Machine-learning estimates, not calculations

Compound & Space group & System & Method & Remark & Result \\
\hline
quartz (SiO2) & P3221 & interstitial Si atom in the first coordination shell of the S_O substitutional defect & ML-HSE06 & - & binding energy at E_F = the valence band's top -0.93 eV \\
α-GaN & - & Ta substituting for Ga paired with a vacant N site at nearest-neighbour distance & ML-predicted HSE06 & - & defect-pair binding energy for Ta_Ga(+2) + v_N(+1) → Ta_Ga–v_N(+3) -0.95 eV \\
alpha-Al2O3 & R-3c & 1NN complex of one C atom in place of a host O atom with one Cu atom in an interstitial position & ML-estimated HSE06 & - & binding energy for C_O(0) + Cu_i(+1) → C_O–Cu_i(+1) 1.6 eV \\
ferroelectric orthorhombic HfO2 & - & C on O's site next to K on Hf's site & ML-estimated HSE06 & - & binding energy of the neutral pair 7.42 eV \\
bixbyite In2O3 & Ia-3 & Fe on In's site next to Y on In's site & surrogate HSE06 & - & pair binding energy for a Fermi level at the conduction band's bottom 0.03 eV \\
bulk 2H-MoS2 & - & S interstitial in the first coordination shell of Ti substituting for Mo & surrogate HSE06 & shallow levels aren't counted & 0/-2 ionization level above the VBM 1.1 eV \\
β-Si3N4 & - & Mg substituting for Si and the Zr_Si substitutional defect side by side & surrogate HSE06 & - & binding energy (positive if they attract) (Mg_Si(0) + Zr_Si(0) → Mg_Si–Zr_Si(0)) 0.55 eV \\
4H-SiC & - & first-neighbour pair formed by substitutional Ge on the Si site and interstitial Co & surrogate HSE06 & shallow levels aren't counted & E(+2/+1) − E_VBM 0.54 eV \\
monoclinic ZrO2 & - & P on Zr's site next to W on Zr's site & ML-predicted HSE06 & - & energy lowering upon pairing, P_Zr(+1) + W_Zr(+1) → P_Zr–W_Zr(+2) 0.32 eV \\
zinc-blende GaAs & F-43m & In occupying one Ga site adjacent to Y on the Ga sublattice & surrogate HSE06 & - & pair binding energy (In_Ga(0) + Y_Ga(0) → In_Ga–Y_Ga(0)) -0.03 eV \\
zinc-blende InP & - & Ge at a site normally held by In and Se occupying one P site on neighbouring sites & ML-estimated HSE06 & shallow levels aren't counted & +2/0 level relative to the VBM 1.28 eV \\
silicon & - & diffusing Lu interstitials carrying total charge +3 & estimated r2SCAN & - & energy barrier for diffusion (excluding formation) 1.44 eV \\